{"compound": "tetragonal Er4NiRu3", "space_group": "P4/mmm, #123", "method": "ML-DFT (r2SCAN)", "bulk modulus [GPa]": 122}